Estimates, from a fitted model

# ML-estimated bulk modulus K [GPa]; ML-estimated volume per atom [Å^3]; ML-estimated highest optical phonon frequency [cm⁻¹]; ML-estimated polycrystalline shear modulus [GPa]; ML-estimated enthalpy of formation [eV/atom]
Na₂Cu₇S₄Cl₄O₁₄ 38.0, 14.5, 1112, 17, -1.24
Pr₉As₅S₅ 76, 26, 244, 41, -2.04
Ge₄NbW 168, 15.8, 276, 130, -0.20
ZnBr₂C₄N₄ 11.9, 21, 2286, 6.0, 0.18
Ge₄.₀₁₀₉Si₀.₂₁₁₁Ir 129, 17.4, 314, 62, -0.23
CuAg₂O₂ 95, 13.8, 569, 17, -0.41
TeO (tellurium monoxide) 33.5, 18.9, 530, 24, -0.81
AgOs₂N₆ 203, 10.6, 1020, 78, 0.40
Lu₂Se₄O₁₁ 35.5, 14.7, 909, 21, -1.85
CaIF 24.4, 25, 343, 15, -3.03
IrRu₄ (P6₃/mmc, #194) 322, 13.6, 243, 200, -0.02
RbC₃ (I4/mcm, #140) 22.6, 22, 2444, 10, 0.13
LuSb₂Rh₂ 125, 19.6, 230, 39, -0.80
Ru₀.₉₄Co₀.₀₆Te₁.₉₅ 117, 22, 253, 74, -0.39
WCl₃ (tungsten(III) chloride) (P2₁/m, #11) 20.9, 23, 390, 12, -0.97
LuGa₇O₁₂ 187, 10.8, 773, 78, -2.47
H₄As₂IP₂NO₆ 21.5, 14.2, 2456, 12, -1.22
Ho₂Sn₄N₆C 79, 16.2, 1274, 46, -0.53
Zn₀.₂Co₀.₈Cr₂O₄ 209, 10.3, 697, 80, -2.14
P2CS0.94O0.06 13.2, 21, 1484, 9, 0.19
MoZrInC 159, 15.9, 581, 90, -0.52
Sr₀.₇Ca₀.₃Pt₅ 177, 18.2, 230, 76, -0.43
MoI₆ 11.2, 38, 258, 6.5, -0.17
BeIn₂S₄ 62, 21, 566, 25, -0.87
Rb₃Gd₃Tl₄Mo₆O₂₆ 41.9, 17.8, 911, 18, -2.28
EuTePt3 118, 20, 180, 43, -0.82
V₂Pb₈O₁₃ 34.1, 17.6, 841, 17, -1.60
AgPrO₂ 97, 18.5, 571, 27, -2.35
Yb₂Tm₂Zn₃Ru 63, 22, 198, 28, -0.41
Fe85Sn15 130, 13.0, 288, 60, 0.00
InHS₂ 28.6, 21, 1832, 15, -0.52
KC₃ 26.6, 18.7, 2333, 13, 0.11